ML estimates for real and hypothetical materials (not calculations):

ML-r2SCAN+rVV10 predicts that Ra$_{3}$HfP$_{2}$Pb$_{6}$Se$_{9}$S$_{8}$ (space group Immm, #71) has a conduction-band effective mass of 0.55 m0. ML-r2SCAN+U predicts that Mn$_{2}$FeIrRu$_{2}$F$_{18}$ (space group R$\bar{3}$, #148) has a conduction-band effective mass of 18.7 m0. ML-DFT (r2SCAN) gives Na$_{6}$Ta$_{4}$V$_{2}$Os$_{3}$Se$_{18}$ (space group P$\bar{1}$, #2) a conduction-band effective mass of 4.3 m0. ML-DFT (r2SCAN) gives Ba$_{2}$ZnO$_{2}$F$_{2}$ (space group P$\bar{4}$m2, #115) a conduction-band effective mass of 0.47 m0. ML-r2SCAN+rVV10 predicts that Cs$_{2}$TlPtO$_{2}$ (space group Cmc2$_{1}$, #36) has a conduction-band effective mass of 5.2 m0. ML-DFT (r2SCAN) predicts that Na$_{3}$MgCr$_{5}$PtS$_{12}$ (space group C2/m, #12) has a conduction-band effective mass of 2.08 m0. ML-DFT (r2SCAN) predicts that Na$_{2}$HgF$_{6}$ (space group Pnnm, #58) has a conduction-band effective mass of 25.7 m0. ML-DFT (r2SCAN) predicts that Pb$_{2}$(SO$_{4}$)N$_{2}$ (space group C2/c, #15) has a conduction-band effective mass of 0.65 m0. ML-r2SCAN+U gives Mn$_{2}$O(NO$_{4}$) (space group P$\bar{1}$, #2) a conduction-band effective mass of 3.9 m0. ML-DFT (r2SCAN) gives Be2HfO4 (space group C222) a conduction-band effective mass of 1.01 m0. ML-DFT (r2SCAN) predicts that Ra2CdWO6 (space group Fm-3m) has a conduction-band effective mass of 2.08 m0. ML-r2SCAN+U gives La2MgTaO6 (space group P-1) a conduction-band effective mass of 4.1 m0.